{"compound": "Nb3Sn/GaN(0001) metal-semiconductor junction", "method": "ML-r²SCAN", "interfacial energy [J m⁻²]": 0.6}